Surrogate-model predictions

formula; method; remark; W_sep [J m⁻²]
TiIr₃(111)/CrB(021) interface; ML-r2SCAN+rVV10; -; 5.7
P4/mmm FeNi(001) on Im-3m Cs(100); ML-r2SCAN+rVV10; -; 0.8
NbO(100)/V₂B₃(010) interface; ML-r2SCAN+rVV10; -; 6.8
TaB(111)/Ti₃Al(202̄1) interface; ML-r2SCAN+rVV10; -; 4.6
TaIr₃(100)/TiSi(110) interface; ML-r2SCAN+rVV10; -; 4.7
NiSi(111)/ScAl₃C₃(0001) interface; ML-r2SCAN+rVV10; this method failed a lab check: work of separation; 2.8
Au(111)/Mg₂V₂O₇(010) interface; ML-r2SCAN+rVV10; this method failed a lab check: work of separation; 0.5
GaSb(111)B/Ge₂Sb₂Te₅(0001) interface; ML-r2SCAN+rVV10; -; 0.5
P6/mmm YGa2(0001) on Fm-3m La(111); ML-r2SCAN+rVV10; -; 2.5
Ru₅Si₃(010)/LaOF(101) interface; ML-r2SCAN+rVV10; this method failed a lab check: work of separation; 1.2
P63/mmc Tc(10-10) on Im-3m Na(110); ML-r2SCAN+rVV10; -; 1.5
C2/m Ni3Sn4(100) on C2/c BiVO4(010); ML-r2SCAN+rVV10; this method failed a lab check: work of separation; 1.3